Ni2Th3Zn9 in No. 71 by ML-r²SCAN → estimated E_gap 0.0 eV
Al2C2V3(10-14) surface in No. 166 by ML-r²SCAN → vacuum work function 4.1 eV
B2BaO6Ti(0001) surface in No. 148 by ML-r²SCAN → ionisation energy 4.1 eV
a-In9Te91 by ML-r2SCAN+rVV10 (remark: a learned potential made the glass) → gravimetric density 5.8 g/cm3
MoSSe monolayer (S side down)/Sc(0001) by ML-r2SCAN+rVV10 → unrelaxed W_sep 3.0 J m⁻²
Ba4CoO12Re2(10-17) surface in No. 166 by an ML model of the study of adsorption in HSE06+D4 (starting from r2SCAN's structures) → E_ads of H2O (HSE06+D4) -0.8 eV
AsGe3Se4Y8 in No. 166 by ML-r2SCAN+rVV10 → ħω_p 2.9 eV
AlTa3Te6 in No. 62 by ML-HSE06 → estimated E_gap 0.0 eV
InN5Sc2Y2 in No. 84 by ML-r²SCAN → ε∞ 8
Na6Np2Co5I12F12 in P4bm by ML-r2SCAN+U (remark: without LO-TO splitting) → highest phonon wavenumber at q = 0 (without LO–TO splitting) 438 1/cm
Fr2H2Ni in No. 139 by ML-r2SCAN+rVV10 → average electron effective mass 0.7 m_0
R-3m KBiS2(11-20) on Pnma AlO2H(100) by ML-r2SCAN+rVV10 with HSE06 band edges → valence band offset of the film with respect to the substrate 2.5 eV
Ba3Ge2MgO8 in No. 15 by ML-r²SCAN → average electron effective mass 0.4 m_0
AgCuSe2Sr in No. 12 by ML-r²SCAN → ε∞ 7.9
Ra4Sr2Hf5SiO18 in Amm2 by ML-r²SCAN → low-frequency dielectric constant 32
amorphous Co67Si33 oxide by ML-r²SCAN (remark: a learned potential made the glass) → static dielectric constant 9
Gd2Ge2Mg in No. 127 by ML-r²SCAN → ρ(300 K) 48 μΩ cm
CoSnTi4(100) surface in No. 124 by ML-r²SCAN → vacuum work function 3.9 eV
BiOI monolayer/In(101) by ML-r2SCAN+rVV10 with HSE06 band edges (remark: this method failed a lab check) → n-type Schottky barrier height -0.4 eV
amorphous Si62La23Ti15 oxide by ML-r²SCAN (remark: a learned potential made the glass) → static dielectric constant 10
Y3Cu3Sb4 in I-43d, C on Sb's site by ML-HSE06 (remark: further charges may be stable) → (0/−1) level relative to the valence band maximum 0.1 eV
Ag(111)/NbN(110) interface by ML-r2SCAN+rVV10 (remark: this method failed a lab check) → ideal work of separation (W_sep) 2.1 J m⁻²
InMnY in No. 148 by ML-r²SCAN (remark: without LO-TO splitting) → highest phonon wavenumber at q = 0 (without LO–TO splitting) 194 1/cm
CdSe(000-1)/YIr2 interface by ML-r2SCAN with HSE06 band edges (remark: this method failed a lab check) → n-type Schottky barrier height -0.1 eV
Mg7O9Ru2 in No. 162 by ML-r²SCAN → modulus of rigidity (G) 116 GPa
Cu10Fe8MgPt(211) surface in No. 139 by ML-r²SCAN → specific surface energy 1.9 J m⁻²
Mg4NaO4(310) surface in No. 87 by ML-GGA-PBEsol → vacuum work function 2.5 eV
TmMg2 in P63/mmc by ML-r²SCAN → E_form -0.1 eV per atom
CuTiNi6 in Pm by ML-r2SCAN+rVV10 (remark: without LO-TO splitting) → highest phonon wavenumber at q = 0 (without LO–TO splitting) 322 1/cm
a-As26Te16Se58 by ML-r2SCAN+D3 (remark: a learned potential made the glass) → estimated bandgap energy with band tails omitted 1.4 eV
CuNiSe4 in No. 14 by ML-r²SCAN → E_form -0.2 eV per atom
Nb4AuInC2 in P-6m2, (10-10) surface by ML-RPBE → adsorption energy of atomic nitrogen at the GGA-RPBE level -1.2 eV